Machine-learning estimates, not calculations

HfO2 (Pca21), N migration by the vacancy mechanism, polar orthorhombic, on O's site, paired with a vacancy of O, charge -1 by estimated r²SCAN → migration barrier 2.83 eV
B4 ZnO, pair made of Mg replacing Zn and N replacing O by estimated HSE06 → binding energy (positive if they attract) (Fermi level at the valence band's top) -0.12 eV
bixbyite In2O3, pair made of the Co interstitial and the Mn interstitial by ML-HSE06 (remark: shallow levels aren't counted) → transition level below conduction band (+2/+1) 0.38 eV
A-type La2O3, pair made of Mn replacing La and Y replacing La by surrogate HSE06 (remark: shallow levels aren't counted) → transition level above valence band (-1/-2) 3.96 eV
quartz (SiO2) (P3221, trigonal), pair made of P replacing Si and S replacing O by ML-HSE06 → binding energy (positive if they attract) (between neutral defects) 0.74 eV
theta-Al2O3, pair made of Hf replacing Al and Sc replacing Al by estimated HSE06 → binding energy (positive if they attract) (between neutral defects) 0.33 eV
alpha-GaN, pair made of Cd replacing Ga and Hf replacing Ga by ML-estimated HSE06 → binding energy (positive if they attract) (Fermi level at the valence band's top) 0.16 eV
HfZrO4 (Pc), vacancy of O next to interstitial Cu, an ordered alloy by estimated HSE06 (remark: shallow levels aren't counted) → transition level below conduction band (+4/+3) 3.9 eV